Surrogate-model predictions

TiO2, Zn_Ti with a neighbouring V_Ti in the -6 charge state, anatase by estimated r2SCAN -> long-range migration barrier 2.08 eV
HfO2 (Pca21), interstitial Co diffusion, polar orthorhombic, charge -1 by ML-estimated HSE06 -> diffusion barrier 1.04 eV
rock-salt TiN, vacancy-mediated Hf_N (V_N partner) by ML-r2SCAN -> rate-limiting migration barrier 3.76 eV
W (Im-3m), Sc(W) diffusing via V(W), bcc by ML-r2SCAN -> hopping barrier for long-range diffusion 1.99 eV
GaN (P63mc), Re in interstitial configuration, q = +4, wurtzite by ML-r2SCAN -> migration barrier 1.72 eV
SnO₂ (P4₂/mnm), vanadium hopping between interstitial positions, rutile, singly positive by surrogate HSE06 hybrid DFT -> migration barrier 1.13 eV
bulk 2H-WSe2, interstitially diffusing As with charge +1 by ML-estimated HSE06 -> migration energy 0.87 eV
crystalline InGaZnO4, with Ga and Zn ordered in rows, Co(i) with charge +1 by ML-estimated r2SCAN -> migration barrier 0.54 eV
C (Fd-3m), Br migration by the interstitial mechanism, diamond-cubic, charge 0 by ML-predicted HSE06 -> energy barrier for diffusion (excluding formation) 4.91 eV
LaAlO3 (R-3c), Nb in interstitial configuration, q = +2, rhombohedral by ML-predicted r2SCAN -> activation energy for migration 2.17 eV
CdTe, interstitially diffusing W in the +3 charge state, zinc-blende by ML-estimated r2SCAN -> activation energy for migration 1.32 eV
Si (Fd-3m), selenium hopping via vacancies, diamond-cubic, on Si's site, paired with a vacancy of Si, charge +2 by ML-estimated r2SCAN -> long-range migration barrier 1.95 eV
Sc2O3 (Ia-3), Pd migration by the interstitial mechanism, bixbyite, charge 0 by estimated HSE06 -> kinetic barrier to long-range diffusion 0.9 eV
BeO (P63mc), Br atom at an interstitial site carrying total charge +1, wurtzite by ML-estimated HSE06 -> migration barrier 1.92 eV
Al2O3, Br on interstitial sites with charge +3, corundum by estimated r2SCAN -> migration barrier 2.71 eV
GaSb, interstitial Si atom with charge +2, zinc-blende by estimated r2SCAN -> migration barrier 0.91 eV
MgO (Fm-3m), Nb on interstitial sites in charge state +5, rock-salt by ML-estimated r2SCAN -> hopping barrier for long-range diffusion 3.64 eV
TiC (Fm-3m), F migration by the vacancy mechanism, rock-salt, on Ti's site, paired with a vacancy of Ti by ML-r2SCAN -> hopping barrier for long-range diffusion 4.65 eV
SnO (P4/nmm), Mo(i) with charge +2, tetragonal by ML-estimated r2SCAN -> long-range migration barrier 1.06 eV
4H-SiC, interstitial Mg with charge +2 by ML-r2SCAN -> migration energy 2.21 eV
AlN, Pd_i^+2, wurtzite by ML-estimated r2SCAN -> hopping barrier for long-range diffusion 1.53 eV
rock-salt TaC, Ta-site Be with an adjacent Ta vacancy by surrogate r2SCAN -> migration barrier 4.52 eV
Y3Al5O12, S in interstitial configuration with charge 0, garnet by surrogate r2SCAN -> migration energy 0.64 eV
zinc-blende AlAs, mobile interstitial W, q = 0 by estimated HSE06 -> activation energy for migration 1.61 eV
ZnS, W on interstitial sites in charge state +1, zinc-blende by ML-r2SCAN -> migration enthalpy 0.97 eV
zinc-blende ZnSe, Si_Se–V_Se complex with charge -2 by ML-predicted HSE06 -> migration barrier 2.5 eV
HfSiO4 (I41/amd), N substituting O and migrating via a O vacancy with charge +3, zircon-type by ML-estimated HSE06 -> migration barrier 2.14 eV
Y2O3 (Ia-3), Lu migration by the vacancy mechanism, bixbyite, on Y's site, paired with a vacancy of Y, charge -3 by ML-r2SCAN -> migration barrier 2.95 eV
bcc Nb, Ru_Nb-V_Nb pair by ML-r2SCAN -> energy barrier for diffusion (excluding formation) 1.48 eV
Ga2O3 (C2/m), substitutional Br on the O sublattice diffusing with a O vacancy [+1], β-phase by ML-predicted HSE06 -> diffusion barrier 3.89 eV
ZrN, B(i), rock-salt by surrogate r2SCAN -> migration barrier 1.97 eV
Si2N2O (Cmc21), interstitial P diffusion, orthorhombic, charge +3 by ML-predicted r2SCAN -> migration energy 1.38 eV